Estimates, from a fitted model

Columns: ML-estimated band gap [electronvolts]; ML-estimated bulk modulus K [GPa]; ML-estimated microhardness [GPa]
GaN0.9Zn0.1: 2.84, 183, 15.3
Cs0.6K0.4SbTe2: 0.55, 18.8, 0.75
Cs3Bi1.5Sb0.5Br9 (P-3m1): 2.48, 13.0, 0.56
Rb2MoSeF12: 3.84, 15.6, 1.18
NaTbSiO4: 6.22, 100, 6.6
Cu0.98Ga0.02O: 1.54, 121, 4.44
K3Nb0.1Ta1.9Ag3Se8: 2.06, 16.9, 1.24
RbFe0.07W1.93O6: 2.51, 101, 5.6
B0.01C0.99: 5.06, 425, 93
BaTl2SnSe4 (I222): 1.57, 23.2, 1.16
Mo0.8W0.2S0.28Se1.72: 1.63, 50.0, 4.07
In1.8Sn0.2O3.104: 3.66, 175, 8.3
LaMn0.44Zn0.56AsO: 0.84, 74, 4.27
Er3Ag3Te6Os2S4: 0.55, 60, 2.19
Cs0.03Rb1.97InAgBr6: 2.40, 24.0, 0.84
LaOBi0.98B0.02S2: 1.01, 65, 2.00
In1.85Cu0.06S2.94: 2.02, 56, 2.45
Ga6Se7: 2.10, 37.7, 1.99
BSeCl (P21/c): 3.19, 11.0, 1.54
CaPbO3: 2.32, 130, 5.2
NaSmTe2 (R-3m): 2.03, 29.9, 1.30
KIn5Se8: 1.90, 25.2, 1.81
Cs0.04K3.96Zr3Se15: 1.85, 24.0, 1.36
Eu3Si2P4: 0.92, 56, 5.1
LiSb: 0.57, 28.8, 1.40
Ta0.9Sb0.1Cu3Se4: 2.28, 38.9, 2.51
RbCaGaF6: 9.11, 41.7, 2.36
Na2MgGe2S6: 2.98, 28.4, 2.15
AgH3BrN0.97Ga0.03 (P21/m): 3.57, 21.0, 0.78
KCe2CuS4: 1.83, 50, 2.43
Hg0.6Zn0.4Te: 0.50, 44.1, 0.65
Tl2Zn(GeS3)2 (Fdd2): 2.54, 27.5, 1.44